| Formula | Symmetry | Theory | Estimated E_gap [eV] |
|---|---|---|---|
| hexagonal NaBi3O8 | No. 189 | ML-r²SCAN | 0.1 |
| monoclinic CaMgGe3 | No. 14 | ML-r²SCAN | 0.0 |
| orthorhombic Tl3NbSe2S2 | No. 42 | ML-r²SCAN | 2.0 |
| trigonal ordered Cd0.2Zn0.8Te | No. 156 | ML-r2SCAN+rVV10 | 1.4 |